Rough figures, taken from calculations and perturbed at random

## TiN, P on N moving with a neighbouring V_N, rock-salt
approximate r2SCAN results
migration barrier (in all three dimensions): 3.3 eV